formula, symmetry, functional, result
Te₂P₂Se₃O₃F₁₅, P4/mmm, ML-hybrid DFT (HSE06), ε_∞ 2.81
AgBi₂InTe₅, C2/m, ML-DFT (r2SCAN), ε_∞ 20.3
Cs₂Rb₃Nb₅I₂₀O₅, C2, ML-DFT (r2SCAN), high-frequency dielectric constant ε_∞ (r2SCAN) 4.63
BiGa₂S₄, P4/nnc, ML-DFT (r2SCAN), ε_∞ 6.38
TiCaF₆, Cc, ML-DFT (r2SCAN), ε_∞ 2.12
Ce₃Al₆B₂N₁₁, P1̄, ML-DFT (r2SCAN), high-frequency dielectric constant ε_∞ (r2SCAN) 5.80
GaScSi₂O₇, C2, ML-hybrid DFT (HSE06), ε_∞ 3.11
SrSnSe₃, C2/m, ML-HSE06+D3, ε_∞ 6.56
BaNi4O8, R-3m, ML-r²SCAN+U and HSE06, ε_∞ 5.62
TaNiSbO₆, C2/c, ML-hybrid DFT (HSE06), ε_∞ 4.37
Ca₆Hf₅TiO₁₈, C2/m, ML-DFT (r2SCAN), ε_∞ 4.19
NH₄Sc(HPO₃)₂, P6₃mc, ML-hybrid DFT (HSE06), ε_∞ 2.49
NiSbO(PO₄), P1̄, ML-hybrid DFT (HSE06), ε_∞ 3.60
Mg3Sn4P6, P21/m, ML-DFT (r2SCAN), high-frequency dielectric constant ε_∞ (r2SCAN) 11.1
BaSrAg₂Te₃, C2/c, ML-DFT (r2SCAN), high-frequency dielectric constant ε_∞ (r2SCAN) 7.15
MgAlCrO4, Imma, ML-hybrid DFT (HSE06), ε_∞ 3.42
SrBiZrVO₇, P4₁, ML-r²SCANh, ε_∞ 4.77
CaGeN₂, I4̄2d, ML-DFT (r2SCAN), ε_∞ 5.21
GdAm₆GaO₁₂, P3, ML-hybrid DFT (HSE06), ε_∞ 4.68
CaIn₂SnO₆, R3, ML-DFT (r2SCAN), ε_∞ 4.01
Hg₂ZnS₃, Cmc2₁, ML-DFT (r2SCAN), ε_∞ 7.73
CsSiNH₄F₁₄, P2₁, ML-hybrid DFT (HSE06), ε_∞ 1.86
Ba₂AlTaO₆, I4/m, ML-hybrid DFT (HSE06), ε_∞ 4.12
K₂BiInS₄, R3̄m, "ML-HSE06, on the structure from r²SCAN", ion-clamped dielectric constant from the HSE06 hybrid functional 5.90
In7Te6As7, Fmm2, ML-DFT (r2SCAN), high-frequency dielectric constant ε_∞ (r2SCAN) 11.4
Ra2Mg3Ti2ZnO10, R-3m, ML-hybrid DFT (HSE06), ε_∞ 3.89
Pb₂MgO₃, Pnma, ML-DFT (r2SCAN), ε_∞ 5.43
EuMnSbF, P4/nmm, ML-hybrid DFT (HSE06), ε_∞ 7.72
Ge2Se5, I41/acd, ML-r²SCAN and r²SCAN+rVV10, ε_∞ 6.46
BaAc₂Te₂S₂, Cccm, ML-hybrid DFT (HSE06), ε_∞ 5.76
Ba₂Ag₂AsP, P6̄m2, ML-r²SCAN and r²SCAN+rVV10, ε_∞ 11.6
Ag₂ZnF₈, P4/mcc, ML-hybrid DFT (HSE06), ε_∞ 2.88